ML estimates for possibly hypothetical materials (not simulated directly):

ordered Ga$_{0.5}$Al$_{0.5}$As [Pmmn, no. 59], Al_Ga + Ga_Al antisite pair, charge: 0 | ML-r2SCAN+rVV10 | energy to exchange two nearby atoms -0.04 eV
LaHfSbO6 [P312], O and Sb on each other's sites, charge: 0 | ML-r²SCAN | energy to exchange two nearby atoms 10.75 eV
La$_2$CoAlO$_6$ [R-3, no. 148], Co_Al + Al_Co antisite pair, charge: 0 | ML-r2SCAN+U | energy to exchange two nearby atoms 0.87 eV
Li$_2$CrF$_5$ [C2/c, no. 15], Cr_Li + Li_Cr antisite pair, charge: 0 | ML-r2SCAN+U | energy to exchange two nearby atoms 2.27 eV
BaLaCo$_2$O$_6$ [P4/mmm, no. 123], Ba_La + La_Ba antisite pair, charge: 0 | ML-r2SCAN+U | energy to exchange two nearby atoms 0.39 eV
Al2Si3Sn2O13 [P3221], Sn and Si on each other's sites, charge: 0 | ML-r²SCAN | energy to exchange two nearby atoms 2.18 eV
Gd$_4$Al$_2$S$_9$ [P2$_1$/c, no. 14], Al_Gd + Gd_Al antisite pair, charge: 0 | ML-r²SCAN | energy to exchange two nearby atoms 2.22 eV
Ti3Ga [P63/mmc], Ga and Ti on each other's sites, charge: 0 | ML-r²SCAN | energy to exchange two nearby atoms 1.38 eV
KPr$_2$(CN$_2$)$_2$F$_3$ [C2/c, no. 15], K_Pr + Pr_K antisite pair, charge: 0 | ML-r²SCAN | energy to exchange two nearby atoms 2.06 eV
CsDySiS₄ [P2₁2₁2₁, no. 19], Dy–Si antisite pair, charge: 0 | ML-r2SCAN+rVV10 | energy to exchange two nearby atoms 3.16 eV
ZnSiN2 [P3m1], Zn and Si on each other's sites, charge: 0 | ML-r²SCAN | energy to exchange two nearby atoms 0.31 eV
LaNiSb$_2$ [P4/nmm, no. 129], Ni_Sb + Sb_Ni antisite pair, charge: 0 | ML-r2SCAN+rVV10 | energy to exchange two nearby atoms 2.55 eV
NiS [P6$_3$/mmc, no. 194], Ni_S + S_Ni antisite pair, charge: 0 | ML-r²SCAN | energy to exchange two nearby atoms 5.98 eV
KNi$_2$CoO$_6$ [C2/m, no. 12], Ni_K + K_Ni antisite pair, charge: 0 | ML-r2SCAN+U | energy to exchange two nearby atoms 5.55 eV
W3Ni [Pm-3n], Ni and W on each other's sites, charge: 0 | ML-r²SCAN | energy to exchange two nearby atoms 1.22 eV
Ti$_{10}$Hg$_7$N$_6$ [R3m, no. 160], Ti_Hg + Hg_Ti antisite pair, charge: 0 | ML-r²SCAN | energy to exchange two nearby atoms 2.68 eV
PdNb$_4$S$_8$ [P6$_3$/mmc, no. 194], Pd_Nb + Nb_Pd antisite pair, charge: 0 | ML-r²SCAN | energy to exchange two nearby atoms 2.47 eV
Ca$_3$YB$_2$H$_3$O$_9$ [P2$_1$/c, no. 14], O_B + B_O antisite pair, charge: 0 | ML-r²SCAN | energy to exchange two nearby atoms 6.47 eV
AcTiFe$_2$RuO$_8$ [Pnma, no. 62], Ac_Ru + Ru_Ac antisite pair, charge: 0 | ML-r²SCAN | energy to exchange two nearby atoms 3.85 eV
La6Sc3RhO17 [Pm], La and Rh on each other's sites, charge: 0 | ML-r²SCAN | energy to exchange two nearby atoms 2.55 eV
LiTa$_2$CuTe$_3$S$_3$ [R3, no. 146], Cu_Ta + Ta_Cu antisite pair, charge: 0 | ML-r2SCAN+rVV10 | energy to exchange two nearby atoms 2.53 eV
ZnSiO$_3$ [Pmma, no. 51], Zn_Si + Si_Zn antisite pair, charge: 0 | ML-r2SCAN+rVV10 | energy to exchange two nearby atoms 2.63 eV
YCoSi [P2$_1$3, no. 198], Co_Si + Si_Co antisite pair, charge: 0 | ML-r²SCAN | energy to exchange two nearby atoms 2.20 eV
Y$_2$HfS$_5$ [Pnma, no. 62], Y_S + S_Y antisite pair, charge: 0 | ML-r²SCAN | energy to exchange two nearby atoms 7.56 eV